Surrogate-model predictions

Q: What does ML-estimated HSE06 give for Sc substituting for Hf paired with a Cr interstitial in Hf0.5Zr0.5O2 in hafnia's polar orthorhombic form, with Hf and Zr in alternate (001) planes (remark: shallow levels aren't counted)?
A: The energy of the -2/-3 transition below the conduction band bottom is 0.23 eV.

Q: What does ML-estimated HSE06 give for the C_N-Sb_Al complex in wurtzite AlN (remark: shallow levels aren't counted)?
A: The E_C − ε(+2/+1) is 5.42 eV.